Machine-learning estimates, not calculations

tetragonal Ir₃Si (001) on a hexagonal Nb₅N₆ (10-10) substrate by ML-r²SCAN+rVV10 -> work of separation 4.66 J/m²